Learned estimates of DFT results for known or invented materials (not calculations).

Sn2Rb2NAs (P3m1) was studied in ML-r2SCAN+rVV10, where its effective hole mass equals 0.5 m_0.
C2H4K2N8O2 (P21/c) was studied in ML-r2SCAN+rVV10, where its effective hole mass equals 11 m_0.
Th(BiO4)Cl (C2/m) was studied in ML-DFT-r2SCAN, where its effective hole mass equals 2.2 m_0.
NaBiCd2F8 (I4/mmm) was studied in ML-HSE06 with spin-orbit coupling where it matters, averaged at 300 K, over all directions, where its HSE06 mean hole effective mass mh* equals 2.8 m_0.
Within ML-r2SCAN+rVV10, C19H16BrNO (P-1) is found to have an effective hole mass of 9 m_0.
Within ML-r2SCAN+rVV10, C10H14CuN4O12 (P-1) is found to have an effective hole mass of 24 m_0.
NiZnPdF6 (P-31c) was studied in ML-r2SCAN+U, where its effective hole mass equals 7 m_0.
InMgKSe3 (Cm) was studied in ML-r2SCAN+rVV10, where its effective hole mass equals 1.1 m_0.
Hf2Ge3O8 (P-1) was studied in ML-r2SCAN+U, where its effective hole mass equals 2.0 m_0.
Within ML-r2SCAN+rVV10, C12H20Ge2O2 (P2_1/c) is found to have an effective hole mass of 6 m_0.
AmAg2F5 (Pnma) was studied in ML-DFT-r2SCAN, where its effective hole mass equals 13 m_0.
Ga3InSb4 (P-43m) was studied in ML-DFT-r2SCAN, where its effective hole mass equals 0.30 m_0.